Estimates for ideal, clean interfaces

Q: What does ML-predicted r²SCAN+rVV10 give for Nb4O5(100) on top of CsBr(110) (remark: this method failed a lab check: work of separation)?
A: The work of separation is 0.76 J/m².

Q: What does ML-predicted r²SCAN+rVV10 give for I4/mmm Gd2BiO2(103) on Pnnm PtGe2(010)?
A: The work of separation is 1.15 J/m².

Task: estimate the ML-predicted r²SCAN+rVV10 result for Fm-3m Ca(111) on P21/m PbTi3O7(001) (remark: this method failed a lab check: work of separation).
Answer: work of separation 2.44 J/m²

Q: What does ML-predicted r²SCAN+rVV10 give for Fm-3m Pd(100) on R-3m KHoS2(0001) (remark: this method failed a lab check: work of separation)?
A: The work of separation is 0.48 J/m².

Task: estimate the ML-predicted r²SCAN+rVV10 result for P(010) on top of RuAl2(001).
Answer: work of separation 1.47 J/m²

Task: estimate the ML-predicted r²SCAN+rVV10 result for P-3m1 Ni2In3(0001) on F-43m GaP(110) (remark: this method failed a lab check: work of separation).
Answer: work of separation 1.23 J/m²

Q: What does ML-predicted r²SCAN+rVV10 give for YH2(111) on top of LiTl(111)?
A: The work of separation is 1.09 J/m².

Q: What does ML-predicted r²SCAN+rVV10 give for Nb3B2(110) on top of TaC(100)?
A: The work of separation is 3.85 J/m².

Q: What does ML-predicted r²SCAN+rVV10 give for Fm-3m Pd(110) on P-6m2 TaN(10-10)?
A: The work of separation is 2.66 J/m².

Q: What does ML-predicted r²SCAN+rVV10 give for MoSi2(001) on top of TbTe(100)?
A: The work of separation is 1.63 J/m².

Q: What does ML-predicted r²SCAN+rVV10 give for MgPd(110) on top of CuAu(101)?
A: The work of separation is 2.56 J/m².

Task: estimate the ML-predicted r²SCAN+rVV10 result for LaAsTe(001) on top of TlBiS2(10-14).
Answer: work of separation 0.8 J/m²